# Surrogate-model predictions for materials that may not exist (not first-principles results)

Formula, Symmetry, System, Method, Remark, Result
amorphous C45Ta42N13 at 2.881 g/cm³, -, -, ML-r²SCAN+rVV10, a learned potential made the glass, Young's modulus E 365 GPa
Pa6Sr2BaO18, C2/m, -, ML-r²SCAN, -, CBM effective mass 12.7 m_e
AlZn5Sr, P4/mmm, -, ML-r²SCAN, -, ω_p 6.05 eV
NpMgTl2Se4, P42/nmc, -, ML-HSE06, -, predicted band-gap energy 1.31 eV
AlHgSbTe, Pmn21, temperature: 300, ML-r²SCAN+rVV10, -, "isotopically pure average lattice thermal conductivity at 300 K (r2SCAN, BTE) 1.21 W/m-K"
lithium cobalt phosphate, Cc, "(111) facet, from the bulk band edges", ML-r²SCAN+U, -, VBM depth below vacuum 6.30 eV
Al0.0625Ga0.9375As/Zn0.125Mg0.875S0.3125Se0.6875 on Ge(110), -, -, ML-HSE06+SOC, this method failed a lab check, CBO (second layer − the first layer) 0.28 eV
In7Cd14HfNa7Te28S2, I-4, temperature: 300, ML-r²SCAN+rVV10, -, "isotopically pure average lattice thermal conductivity at 300 K (r2SCAN, BTE) 0.68 W/m-K"
V2O5(001)/trigonal SiO2(01-11) junction, -, -, ML-r²SCAN+rVV10 with HSE06 band edges, -, VBO (film − the substrate) -0.48 eV
La2Er2TeMoO12, P1, -, "ML-r²SCAN, quasi-harmonic to first order", -, r²SCAN orientation-averaged coefficient of linear thermal expansion at 300 K 7.1 ppm/K
magnesium aluminate, Pnma, (001) facet, ML-r²SCAN, -, VBM depth below vacuum 7.17 eV
Cs3C14, P-1, -, ML-r²SCAN+rVV10, -, heat of formation -0.04 eV atom⁻¹
AgBSe2, Cm, "(021) surface, from the bulk band edges", ML-HSE06, -, VBM depth below vacuum 5.67 eV
Zn8TeSe7, F-43m, "Sb substitutional on Te, in the growth regime where the defect forms most readily", ML-r²SCAN with HSE06 band edges, further charges may be stable, formation energy ΔE_f with the Fermi level at the center of the bandgap 0.69 eV
GaCo12Ge3, P4/mmm, -, ML-r²SCAN, -, predicted band-gap energy 0.00 eV
amorphous Mg71Al29 oxynitride with 20% N, -, -, ML-r²SCAN, a learned potential made the glass, ε(0) 10.0